Machine-learning estimates for possibly hypothetical materials (not simulated directly):

BaZnGaAl2 (I4mm) / ML-DFT-r2SCAN / plasma frequency 4.58 eV
Hf15In3GaGe4P5 (R-3m) / ML-DFT-r2SCAN / plasma frequency 2.39 eV
Pd5RuY6 (#65) / ML-DFT-r2SCAN / plasma frequency 5.08 eV
La7Sb (Fm-3m) / ML-DFT-r2SCAN / plasma frequency 3.41 eV